Approximate values: calculated results with some random noise added.

The predicted transition level above valence band (+4/+3) for Al on Zr's site next to N on O's site in monoclinic ZrO2 (P21/c) (remark: Al_Zr–N_O(+4) has rearranged away from the named sites), using approximate r²SCAN, is 0.74 eV.
Within approximate HSE06, the transition level above valence band (+2/0) for the F_O–Hᵢ pair in α-aluminum(III) oxide comes to 4.31 eV.
Approximate r²SCAN puts the transition level above valence band (-2/-3) for the Sb_Ge–Vac_Ge pair in Ge (germanium) at 0.5 eV.
For the Vac_Zn–Hᵢ pair in ZnO (zinc monoxide), the transition level above valence band (0/-1) expected from approximate HSE06 is about -0.21 eV.
Method: approximate r²SCAN; property: transition level above valence band (-1/-2); structure: Be on Ga's site next to C on O's site in beta-Ga2O3 (C2/m); value: 3.28 eV.
In approximate r²SCAN, the transition level above valence band (+2/+1) associated with the La_Hf–Hᵢ pair in o-hafnium(IV) oxide (Pca2₁, orthorhombic) (remark: the host may rearrange around La_Hf–H_i(+2)) is about -0.25 eV.
Method: approximate r²SCAN; property: transition level above valence band (0/-1); structure: the P_Si–Vac_Ge pair in zinc-blende GeSi (F-43m, cubic, alloy in an ordered configuration) (remark: P_Si–v_Ge(0) can rearrange into a lower defect; P_Si–v_Ge(-1) can rearrange into a lower defect); value: about -0.03 eV.
Approximate PBE0 predicts the transition level above valence band (+2/0) for B on Mg's site next to Ga on Mg's site in MgO (Fm-3m) to be 5.72 eV.
For the Zn_Si–Niᵢ pair in Si (elemental silicon), we find the approximate r²SCAN transition level above valence band (0/-1) to be 0.0 eV.
We report the approximate HSE06 transition level above valence band (-2/-3) for the Oᵢ–Oᵢ pair in α-quartz silicon(IV) oxide (P3₂21, trigonal) (remark: O_i–O_i(-3) is lower with its parts further apart; O_i–O_i(-3) may not be converged) as about 6.8 eV.
For reference, the approximate PBE0 transition level above valence band (+1/0) for Ca on Al's site next to Ca on Al's site in wurtzite AlN (P63mc) is about 1.04 eV.
Approximate PBE0 predicts the transition level above valence band (0/-1) for Ca on Hf's site next to Ca on Hf's site in monoclinic HfO2 (P21/c) (remark: the host may rearrange around Ca_Hf–Ca_Hf(0); the host may rearrange around Ca_Hf–Ca_Hf(-1)) to be about 1.00 eV.
The transition level above valence band (0/-2) obtained with approximate HSE06 for the point defect Sn_Hf in monoclinic hafnium(IV) oxide (P2₁/c, monoclinic) is about 4.03 eV.
For the transition level above valence band (+1/0) for Ga on As's site next to Sn on Ga's site in zinc-blende GaAs (F-43m) (remark: Ga_As–Sn_Ga(+1) can rearrange into a lower defect; Ga_As–Sn_Ga(0) can rearrange into a lower defect), the approximate HSE06 value is 0.2 eV.
[approximate PBE0] The transition level above valence band (+3/+1) for the N_O–Sn_Ga pair in InGaZnO₄ (indium gallium zinc oxide) (P2/m, monoclinic, alloy in an ordered configuration) (remark: the host may rearrange around N_O–Sn_Ga(+3)) is 1.2 eV.
For the La_Hf–La_Hf pair in HfZrO₄ (hafnium zirconate) (Pc, monoclinic, alloy in an ordered configuration) (remark: the host may rearrange around La_Hf–La_Hf(0); La_Hf–La_Hf(-2) can rearrange into a lower defect; La_Hf–La_Hf can rearrange into a lower defect), the approximate PBE0 transition level above valence band (0/-2) is 1.51 eV.
We report the approximate HSE06 transition level above valence band (-1/-2) for the C_O–Ga_Al pair in corundum (aluminum(III) oxide) as about 5.35 eV.
